Surrogate-model predictions

Crystal & Method & Ideal work of separation [J/m2] \\
\hline
Nb5Se4(100)/niobium tetratelluride (100) junction & estimated r2SCAN+rVV10 & 0.4 \\